Approximate values: calculated results with some random noise added.

We consider a Cl–P defect pair (Cl(Te)–P(Te)) in cubic zinc telluride, for which the approximate DFT-HSE06 binding energy (positive if they attract) (between neutral defects) is about 2.32 eV.
Approximate DFT-HSE06 binding energy (positive if they attract) (between neutral defects) for P on In's site next to Sn on In's site in zinc-blende InP (F-43m): about 0.01 eV.
Note that the approximate DFT-HSE06 binding energy (positive if they attract) (between neutral defects) for a Ga–N defect pair (Ga(As)–N(As)) in ZB gallium arsenide is about 0.04 eV.
The predicted binding energy (positive if they attract) (between neutral defects) for an As–P defect pair (As(Si)–P(Si)) in silicon-I, using approximate DFT-HSE06, is about 0.1 eV.
Question: For a Ca–Ti defect pair (Ca(Ga)–Ti(Ga)) in beta-gallium oxide, what is the binding energy (positive if they attract) (between neutral defects) in approximate DFT-HSE06? Answer: about 3.11 eV.
Here the binding energy (positive if they attract) (between neutral defects) for Cl on C's site next to a vacancy of Si in 4H-SiC (P63mc) (remark: v_Si can rearrange into a lower defect) is given by approximate DFT-HSE06 as 7.35 eV.
